Au-Ta-Zn compound Au3Ta2Zn3 (space group Immm, no. 71) | ML-r2SCAN | longitudinal sound speed 3.81 km/s
beryllium indium tungsten oxide (Be3In2WO9) (space group Immm, no. 71) | ML-r2SCAN | hole mass (along c) 3.5 m_e
NH4Co(HCS2)Cl2 (space group C2/c, no. 15) | ML-r²SCAN+U+rVV10 | predicted gap slope with log volume 1.00 eV
YAlNi (space group I-4m2) | ML-r2SCAN | interband ε2 (2 eV) 19.6
amorphous Sn44In44Hf12 oxide | ML-r²SCAN with HSE06's shift (remark: a learned potential made the glass; this method failed a lab check) | refractive index at 633 nm 2.082
La-Pd-In compound La4Pd2In3 (space group P2/m, no. 10) | ML-r2SCAN | bulk over shear modulus 2.49
W3Sb (space group Fm-3m) | ML-r2SCAN | vibrational free energy (1000 K) -420 meV/atom
amorphous La82Ti11Y7 oxide | ML-r²SCAN with HSE06's shift (remark: a learned potential made the glass; this method failed a lab check) | refractive index at 633 nm 2.087
SrS4O13 (space group C2/c) | ML-r2SCAN | distance to the next valence band 0.001 eV
Hf-Zn-Co-Pd compound Hf2Zn2CoPd3 (space group P4/mmm, no. 123) | ML-r2SCAN | Poisson ratio 0.367
Be4TeO7 (space group P6_3mc, no. 186) | ML-r2SCAN | longitudinal sound speed 9.34 km/s
barium tantalum oxide (Ba2Ta5O9) (space group P4/mmm, no. 123) | ML-r2SCAN | states at Fermi level 0.138 per eV per atom
Hf2Hg2Pd2InAl (space group P-4m2) | ML-r2SCAN | plasmonic quality −ε1/ε2 at 633 nm 0.12
Ca-Au-Mg-Al compound Ca2Au2MgAl3 (space group Cm, no. 8) | ML-r2SCAN | absorption of a small sphere in water (700 to 1350 nm) 6.68 μm²/μm³
CdF2 (space group Fm-3m) | ML-HSE06 | refractive index 1.591
Mg3Zr12Fe46B6Pd3 (space group P321, no. 150) | ML-r2SCAN | interband ε2 (1 eV) 44.8